Surrogate-model predictions

ZrSi₂ (021) (Cmcm) deposited on TiGe₂ (010) (Fddd); surrogate r²SCAN+rVV10; work of separation: 2.1 J/m²
Re(0001) on ThO2(111) (fluorite structure); surrogate r²SCAN+rVV10 (remark: this method failed a lab check: a work of adhesion's change between two substrates); work of separation: 1.2 J/m²
Mo₃Si (110) (Pm3̄n) deposited on V₂AlC (0001) (P6₃/mmc); surrogate r²SCAN+rVV10; work of separation: 5 J/m²
I41/amd Sn(100) on P4/mmm CuAu(110); surrogate r²SCAN+rVV10; work of separation: 1.9 J/m²
Co₂AlSi₂ (0001) (P3̄m1) deposited on ZrSiO₄ (100) (I4₁/amd); surrogate r²SCAN+rVV10 (remark: this method failed a lab check: work of separation); work of separation: 0.8 J/m²
P4/nmm SrTiN2(001) on I4/mmm Na2HgO2(001); surrogate r²SCAN+rVV10; work of separation: 0.7 J/m²
Pm-3m SrHg(110) on Fd-3m ZnAl2O4(100); surrogate r²SCAN+rVV10 (remark: this method failed a lab check: work of separation); work of separation: 2 J/m²
YSi₂ (101̄1) (P6/mmm) deposited on YGe₃ (001) (Cmcm); surrogate r²SCAN+rVV10; work of separation: 1.5 J/m²